Surrogate-model predictions

- 3C-SiC, scandium substituting for silicon paired with a chromium atom at an interstitial site: ML-predicted HSE06 binding energy (positive if they attract) (Sc_Si(-1) + Cr_i(+2) → Sc_Si–Cr_i(+1)) 1.74 eV